{"compound": "CaGe3Se6", "space_group": "R3, no. 146", "method": "ML-r2SCAN", "remark": "without LO-TO splitting", "highest Γ-point phonon frequency [cm⁻¹]": 275}
{"compound": "thorium(IV) chloride (ThCl4)", "space_group": "P2/c, no. 13", "method": "ML-r2SCAN+rVV10", "remark": "without LO-TO splitting", "highest Γ-point phonon frequency [cm⁻¹]": 315}
{"compound": "FeAl2O4", "space_group": "Imma", "method": "ML-r2SCAN+U", "remark": "without LO-TO splitting", "highest Γ-point phonon frequency [cm⁻¹]": 799}
{"compound": "Cr3GaP2PbO15", "space_group": "P4_2nm, no. 102", "method": "ML-r2SCAN+U", "remark": "without LO-TO splitting", "highest Γ-point phonon frequency [cm⁻¹]": 973}
{"compound": "FeOsO4", "space_group": "P-421m", "method": "ML-r2SCAN+U", "remark": "without LO-TO splitting", "highest Γ-point phonon frequency [cm⁻¹]": 784}
{"compound": "pharmacolite (CaHAsO4·2H2O)", "method": "ML-r2SCAN+rVV10", "remark": "without LO-TO splitting", "highest Γ-point phonon frequency [cm⁻¹]": 3609}
{"compound": "KV3Si6O17", "space_group": "C2/m, no. 12", "method": "ML-r2SCAN+U", "remark": "without LO-TO splitting", "highest Γ-point phonon frequency [cm⁻¹]": 1191}
{"compound": "Sr2Te2PdW", "space_group": "R-3m, no. 166", "method": "ML-r2SCAN+rVV10", "remark": "without LO-TO splitting", "highest Γ-point phonon frequency [cm⁻¹]": 203}
{"compound": "CaGeS3", "space_group": "P21/c", "method": "ML-r2SCAN+rVV10", "remark": "without LO-TO splitting", "highest Γ-point phonon frequency [cm⁻¹]": 445}
{"compound": "NaAl(SeO4)2", "space_group": "P-3m1, no. 164", "method": "ML-HSE06", "remark": "without LO-TO splitting", "highest Γ-point phonon frequency [cm⁻¹]": 1057}
{"compound": "SrCaTi2O6", "space_group": "Amm2", "method": "ML-r2SCAN", "remark": "without LO-TO splitting", "highest Γ-point phonon frequency [cm⁻¹]": 806}
{"compound": "ordered Na2Si0.6Ge0.4N2", "space_group": "C2/m, no. 12", "method": "ML-r2SCAN", "remark": "without LO-TO splitting", "highest Γ-point phonon frequency [cm⁻¹]": 967}
{"compound": "PrTa3O9", "space_group": "P21/m", "method": "ML-r2SCAN", "remark": "without LO-TO splitting", "highest Γ-point phonon frequency [cm⁻¹]": 929}
{"compound": "GaNbWS5", "space_group": "P1, no. 1", "method": "ML-r2SCAN+rVV10", "remark": "without LO-TO splitting", "highest Γ-point phonon frequency [cm⁻¹]": 445}
{"compound": "ScIO4", "space_group": "I41/a", "method": "ML-r2SCAN", "remark": "without LO-TO splitting", "highest Γ-point phonon frequency [cm⁻¹]": 742}
{"compound": "ordered Sc0.5In0.5N", "space_group": "P4/mmm, no. 123", "method": "ML-r2SCAN", "remark": "without LO-TO splitting", "highest Γ-point phonon frequency [cm⁻¹]": 513}
{"compound": "Ba2(PO4)Br", "space_group": "Pbcm, no. 57", "method": "ML-r2SCAN", "remark": "without LO-TO splitting", "highest Γ-point phonon frequency [cm⁻¹]": 1086}
{"compound": "KBaLaH3F3", "space_group": "P-1, no. 2", "method": "ML-r2SCAN", "remark": "without LO-TO splitting", "highest Γ-point phonon frequency [cm⁻¹]": 1020}
{"compound": "Nd2(SeO4)3", "space_group": "Pbcn, no. 60", "method": "ML-HSE06", "remark": "without LO-TO splitting", "highest Γ-point phonon frequency [cm⁻¹]": 1011}
{"compound": "CeCaV2O8", "space_group": "P-3m1", "method": "ML-r2SCAN", "remark": "without LO-TO splitting", "highest Γ-point phonon frequency [cm⁻¹]": 940}
{"compound": "CuUO2Cl4", "space_group": "P-1", "method": "ML-r2SCAN", "remark": "without LO-TO splitting", "highest Γ-point phonon frequency [cm⁻¹]": 802}
{"compound": "Ca3Mn3(AsO4)4", "space_group": "P2_1/c, no. 14", "method": "ML-r2SCAN+U", "remark": "without LO-TO splitting", "highest Γ-point phonon frequency [cm⁻¹]": 880}
{"compound": "AgCuB2Se4", "space_group": "R-3, no. 148", "method": "ML-HSE06+D3", "remark": "without LO-TO splitting", "highest Γ-point phonon frequency [cm⁻¹]": 717}
{"compound": "O6H4Cu2N2S2", "space_group": "Ama2, no. 40", "method": "ML-r2SCAN+rVV10", "remark": "without LO-TO splitting", "highest Γ-point phonon frequency [cm⁻¹]": 3716}